Estimated by a model fitted to DFT

According to estimated HSE06, Be at a site normally held by Al with a single Zn atom replacing Al as its nearest neighbour in theta-Al2O3 in C2/m has a binding energy (positive if they attract) (Be_Al(0) + Zn_Al(0) → Be_Al–Zn_Al(0)) of 0.41 eV.